Neural-network predictions (not simulated directly).

With ML-r²SCAN, we obtain for Ti3Rh2Al in P4/mmm an αs (opaque sample) of 41.6 %.